Approximate values: calculated results with some random noise added.

Note on diffusion of the Si_Cd-V_Cd complex in CdTe (F-43m, cubic, zinc-blende, q = 0): highest transition-state energy among solute hops with approximate r2SCAN is 2.03 eV.
The p-type SBH for a largely disordered Hf3Ir/amorphous hafnium silicate gate stack, with 7 interfacial O atoms per nm² (remark: a learned potential made the glass; doubtful), according to approximate r²SCAN with HSE06 band edges, is 5.44 eV.
Property: W_sep; system: the rock salt-type lithium chloride (001)/bismuth(0001) interface (remark: this method failed a lab check: a work of adhesion's change between two substrates); approximate r²SCAN+rVV10 value: about 0.04 J m-2.
As for the nitrogen–yttrium complex (NO–YAl) in sapphire (Al2O3), the (+1/0) thermodynamic transition level above the valence band edge with approximate r2SCAN comes out at 0.75 eV.
As for the indium–oxygen complex (In_Ga–O_i) in β-Ga2O3 (C2/m, monoclinic), the Eb for neutral defects (energy cost of separating the pair) with approximate HSE06 comes out at about -0.26 eV.
Note on the Hg0.6875Mg0.3125Se0.625Te0.375–CdSe1−xTex (x = 0.3125) heterointerface grown on Zn0.5625Mg0.4375Te(001): conduction band step from Hg0.6875Mg0.3125Se0.625Te0.375 to CdSe0.6875Te0.3125 with approximate HSE06 + spin-orbit coupling is 0.57 eV.
Within approximate HSE06, the Eb for neutral defects (energy cost of separating the pair) for the hafnium–hydrogen complex (Hf_Al–H_i) in wurtzite AlN (P63mc, hexagonal) comes to 3.72 eV.
Q: What is the approximate HSE06 Eb for Fermi level in the middle of the gap (energy cost of separating the pair) for Si on Ga's site next to Ti on Ga's site in β-Ga2O3 (C2/m)? A: 0.07 eV.
The short answer is that the approximate HSE06 + spin-orbit coupling conduction band step from AlAs to Al0.9375Ga0.0625P for the aluminum arsenide–AlxGa1−xP (x = 0.9375) heterointerface grown on GaAs0.75P0.25(001) is -0.16 eV.
The short answer is that the approximate r²SCAN with HSE06 band edges p-type SBH for an ErPt3 contact to β-Ga2O3(001) (remark: this method failed its lab check; 4f levels left out) is about 3.44 eV.
Turning to F on O's site next to a vacancy of Zr in monoclinic ZrO2 (P21/c) (remark: F_O–v_Zr can rearrange into a lower defect), the approximate r2SCAN ΔE relative to the closest pair (lowest found, q = -3, d = 4.57 Å) amounts to about 0.8 eV.
With approximate HSE06 + spin-orbit coupling, the conduction band step from In0.0625Ga0.9375As0.8125P0.1875 to Al0.8125Ga0.1875As0.6875P0.3125 for the In0.0625Ga0.9375As0.8125P0.1875–Al0.8125Ga0.1875As0.6875P0.3125 heterointerface grown on GaAs(001) is about -0.1 eV.
